Properties predicted by machine learning for possibly hypothetical materials (not first-principles results):

Calculations on MgZnSe2 in Cm with ML-r2SCAN+rVV10 (remark: without LO-TO splitting) yield a top zone-centre optical mode of 304 1/cm.

Calculations on Tl3Zn2Cu2F12 in I4/mmm, No. 139 with ML-DFT (r2SCAN) (remark: without LO-TO splitting) yield a top zone-centre optical mode of 527 1/cm.